{"compound": "Sr2ScWS6", "space_group": "R-3", "method": "ML-r2SCAN+U and HSE06", "reflectance R (hν < Eg)": 0.24}
{"compound": "potassium metaarsenate", "space_group": "R-3", "method": "ML-DFT-r2SCAN", "reflectance R (hν < Eg)": 0.07}
{"compound": "CdMgO2", "space_group": "Pna2_1", "method": "ML-DFT-HSE06", "reflectance R (hν < Eg)": 0.09}
{"compound": "BaCaAg2Sb2", "space_group": "P-3m1", "method": "ML-DFT-r2SCAN", "reflectance R (hν < Eg)": 0.33}
{"compound": "Sr3Lu2Be2Ge7O22", "space_group": "Cm", "method": "ML-DFT-HSE06", "reflectance R (hν < Eg)": 0.07}
{"compound": "Ti3SnF8", "space_group": "P2", "method": "ML-DFT-r2SCAN", "reflectance R (hν < Eg)": 0.11}
{"compound": "DyCuOSe", "space_group": "P4/nmm", "method": "ML-DFT-r2SCAN", "reflectance R (hν < Eg)": 0.21}
{"compound": "Zr2CoBiPb6O13", "space_group": "P-1", "method": "ML-DFT-r2SCAN", "reflectance R (hν < Eg)": 0.18}
{"compound": "Ba5V4TeO14", "space_group": "P4/mnc", "method": "ML-DFT-HSE06", "reflectance R (hν < Eg)": 0.12}
{"compound": "diuranium trioxide", "space_group": "C2/c", "method": "ML-DFT-HSE06", "reflectance R (hν < Eg)": 0.22}
{"compound": "Sr2WO5", "space_group": "C2", "method": "ML-DFT-r2SCAN", "reflectance R (hν < Eg)": 0.08}
{"compound": "MgGa2N2", "space_group": "R-3m", "method": "ML-DFT-r2SCAN", "reflectance R (hν < Eg)": 0.19}
{"compound": "Ca3Ga2As4", "space_group": "Pnnm", "method": "ML-DFT-r2SCAN", "reflectance R (hν < Eg)": 0.28}
{"compound": "CsCr2I3", "space_group": "Cmcm", "method": "ML-DFT-HSE06", "reflectance R (hν < Eg)": 0.12}
{"compound": "gadolinium pyrogermanate", "space_group": "C2", "method": "ML-r2SCAN+U and HSE06", "reflectance R (hν < Eg)": 0.09}
{"compound": "K3Tl5Br8", "space_group": "R-3m", "method": "ML-DFT-HSE06", "reflectance R (hν < Eg)": 0.10}